Estimated by a model fitted to DFT

We ran surrogate HSE06 on the Cd-on-Si substitution with substitutional Be on the Si site as its nearest neighbour in α-quartz SiO2 (space group P3221) and found that its pair binding energy at total charge +1 is 2.39 eV.
We ran surrogate r2SCAN on interstitial C in the 0 charge state in SnO (space group P4/nmm) (tetragonal) and found that its long-range migration barrier is 1.26 eV.
We ran estimated r2SCAN on Cr migration by the interstitial mechanism in HfO2 (space group P21/c) (monoclinic, charge 0) and found that its rate-limiting migration barrier is 2.5 eV.
We ran ML-r2SCAN on the -3 state of Nb_Zr bound to a nearest-neighbour Zr vacancy in ZrO2 (space group P42/nmc) (tetragonal) and found that its kinetic barrier to long-range diffusion is 3.38 eV.
We ran surrogate DFT-HSE06 on As on O's site next to interstitial vanadium (V, which isn't a vacancy) in wurtzite ZnO (space group P63mc) (remark: shallow levels aren't counted) and found that its transition level ε(+1/0) measured from the VBM is 2.45 eV.
We ran surrogate r2SCAN on I_C with a neighbouring V_C, q = +1 in SiC (space group F-43m) (3C) and found that its rate-limiting migration barrier is 5.95 eV.
We ran ML-predicted HSE06 on a nearest-neighbor pair of a nickel atom at an interstitial site and an extra, interstitial nickel atom in wurtzite GaN (space group P63mc) and found that its fixed-charge binding energy (q = +1) is 0.35 eV.
We ran surrogate HSE06 on In on the Zr site paired with Si at a Zr site in HfZrO4 (space group Pc) (an ordered alloy) and found that its complex binding energy with E_F at mid-gap is 0.33 eV.